Estimates, from a fitted model

Columns: ML-estimated thermal conductivity [W/(m K)]; ML-estimated Young modulus [GPa]; ML-estimated Debye temperature [kelvins]; ML-estimated volume per atom [Å³]; ML-estimated formation enthalpy [eV/at.]
F-43m Cd0.39Hg0.61Te, 1.05 38 140 34 -0.29
MgSi0.99Ge0.01N2Gd0.02O0.03, 15.1 270 860 10.8 -1.42
Mn0.873Zn0.097Fe0.02Mg0.005CO3, 3.92 110 510 10.4 -1.82
Cu12P5, 23.3 110 310 12.9 -0.11
Y2GaPd2, 13.7 90 240 21 -0.91
Rb3Ce2I6Cl3, 0.54 19 130 41 -1.98
CuTi2S5, 1.83 80 350 18.2 -1.24
ZrMnIn4, 20.6 110 240 21 -0.26
KCaF3, 4.44 70 420 16.8 -3.74
Zr3HgO7, 1.92 180 420 12.6 -3.16
F-43m CoFeSb, 18.7 160 330 15.7 -0.09
SnHgAs2, 2.86 62 200 28 -0.03
Ba2Sn4O9F2, 3.40 130 360 14.4 -2.47
CaMg(GeO3)2, 5.4 150 520 11.7 -2.60
K3Bi2I6Br3, 0.267 17 120 41 -1.04
HSbO3, 8.7 160 490 10.3 -1.44
Ba4Bi6Se13, 0.66 53 180 31 -1.01
Fdd2 GeP2S6, 2.52 20 200 25 -0.34
Sr4ErB3O10, 1.56 100 410 13.5 -3.25
SrIn2GeS6, 0.91 51 240 24 -1.05
BeAs, 12.6 160 480 14.7 -0.25
Yb4B2Te, 1.70 90 220 22 -0.77
Pnma BeAl1.98Cr0.02O4, 28.5 400 1100 8.1 -3.42
SiCO3, 9.3 33 350 15.7 -2.08
KAlTe2, 1.21 30 170 32 -0.96
LiDy(WO4)2, 2.74 110 340 12.2 -2.69
Fe10P4O23, 5.5 160 520 11.2 -1.98
AlTe, 7.9 37 200 29 -0.52
Al4SnTe7, 0.96 35 180 32 -0.56
V3Cd, 9.5 130 320 15.3 0.07
Zn0.6Co0.4S, 4.49 79 310 18.9 -0.77
CoTi3, 7.2 110 360 15.2 -0.23